| compound | symmetry | functional | remark | result |
|---|---|---|---|---|
| Ca(111) on Zr-ended SrZrO3(010) (orthorhombic perovskite structure) | - | ML-r2SCAN+rVV10 | this method failed a lab check | work of separation 1.44 J/m² |
| TiSi(001)/AlGaAs₂(100) [zincblende (110)] interface | - | ML-r2SCAN+rVV10 with HSE06 band edges | this method failed a lab check | barrier height ΦBn 0.89 eV |
| bismuth silver sulfide (BiAg₃S₃) | P2₁2₁2₁, No. 19 | ML-r²SCAN | - | shear modulus 9.8 GPa |
| Bi₃O₄At | P4/mmm, No. 123 | ML-r²SCAN | - | CBM effective mass 0.202 m_0 |